Output of a DFT surrogate

Mg4 Ni3 Rh2 Sn1 Zn3 (I4mm, no. 107) / ML-r²SCAN / plasma frequency 4.45 eV
Sm3Ti2Ag4Mo9 (Cmmm) / ML-r²SCAN / unscreened plasma frequency ω<sub>p</sub> from the r²SCAN functional 3.30 eV